Compound & Space group & System & Functional & Remark & Result \\
\hline
silver (001) on top of platinum silicide (011) (MnP structure) & - & - & ML-r2SCAN+rVV10 & this method failed a lab check & ideal work of separation 2.1 J m⁻² \\
tetragonal Bi6NpY & I-4, #82 & (110) surface plane & ML-r2SCAN+rVV10 & - & surface energy γ 0.6 J m⁻² \\
BaAgSb (10-10) on GST124 (0001) & - & - & ML-r2SCAN+rVV10 & this method failed a lab check & ideal work of separation 0.4 J m⁻² \\
hexagonal PrH3 & P6_3/m, #176 & - & ML-r2SCAN+rVV10 & - & ΔEf -0.6 eV/atom \\
Si1−xGex (x = 0.8125)/InxGa1−xAs (x = 0.1875) interface (substrate: Si0.75Ge0.25(001)) & - & - & ML-HSE06 with spin–orbit coupling & this method failed a lab check & valence band offset ΔEv (positive if lower in In0.1875Ga0.8125As) 0.3 eV \\
two-layer RhSe slab & - & - & ML-r2SCAN+rVV10 & this method failed a lab check & W_sep 0.54 J m⁻² \\
Ba2SnF8 & C2/m & - & ML-r2SCAN meta-GGA & - & CBM effective mass 0.8 mₑ \\
C7H17Cl3NOTa & P-1 & - & ML-r2SCAN+rVV10 & - & mh 11 mₑ \\
orthorhombic Zr3GeO8 & C222, #21 & point defect Ge(Zr), in the growth that favours it most & ML-r2SCAN with HSE06 band edges & further charges may be stable & defect formation enthalpy with the Fermi energy at midgap 0.7 eV \\
cubic WPaK2O6 & Fm-3m, #225 & - & ML-r2SCAN meta-GGA & - & K0 171 GPa \\
Fm-3m ThSe(100) on R-3m SmSI(0001) & - & - & ML-r2SCAN+rVV10 with HSE06 band edges & this method failed a lab check; 4f levels left out & φBn 0.2 eV \\
amorphous alumina/crystalline W3Ag interface & - & - & ML-r2SCAN meta-GGA & a learned potential made the glass; this method failed a lab check & effective workfunction Φ_eff 4.4 eV \\